Machine-learning estimates (not calculations)

According to ML-HSE, AcOHS in P3m1, #156 has a predicted E_g of 4.3 eV. At the ML-r2SCAN with HSE06 band edges level, P_{i} in AgSrP in P6_3/mmc, #194 (remark: further charges may be stable) shows a (0/-1) CTL above the VBM of 0.0 eV. At the ML-r²SCAN level, amorphous MgAlSiOx (Mg:Al:Si = 36:35:29) (remark: a learned potential made the glass) shows a dielectric constant κ (static) of 8. At the ML-HSE level, Eu2Cr3O9 in Pmmm shows a predicted E_g of 0.0 eV. At the ML-r²SCAN level, Mn2IrPtAgSi in P21/m shows a bulk modulus B_0 of 153 GPa. According to ML-RPBE, the (111) surface of Hf2PdAs in P21/m has an E_ad of H using RPBE of -0.7 eV. At the ML-r²SCAN level, the (110) surface of AlSi7As3 in Ccce shows a VBM depth below vacuum of 5.0 eV. At the ML-r2SCAN+rVV10 level, the ML PtTe2/TaC(100) interface shows an unrelaxed interfacial cleavage energy of 1.0 J/m^2. At the ML-r²SCAN level, Al2CS in P321, #150 shows a mean κ_lat at 300 K with no phonon–isotope scattering (r2SCAN phonon BTE) of 43 W/(m·K). At the ML-r²SCAN level, AuCuP2Se4 in I-42m, #121 (remark: without LO-TO splitting) shows an ω_max(Γ) of 411 cm-1. At the ML-HSE level, AlLaZnS4 in Imma, #74 shows an electronic dielectric constant of 5.8. At the ML-HSE level, H_{i} in TiSr2O4 in I4/mmm, #139 (remark: further charges may be stable) shows a (+1/0) CTL above the VBM of 3.4 eV. According to ML-r²SCAN, Sc4Am6Si5O25 in Cmcm, #63 has an electron effective mass m* of 20 m_e. At the ML-HSE06 + SOC level, the In0.3125Al0.6875As0.375Sb0.625–GaSb heterointerface (substrate: AlAs0.375Sb0.625(110)) (remark: this method failed a lab check) shows a conduction band offset of GaSb with respect to In0.3125Al0.6875As0.375Sb0.625 of -0.1 eV. At the ML-r2SCAN+rVV10 level, Ni(111) in contact with B-terminated ZrB2(0001) (remark: this method failed a lab check) shows an interfacial work of separation of 5.3 J/m^2. According to ML-r²SCAN, KAgThF6 in P-3 has an electronic dielectric constant of 2.5.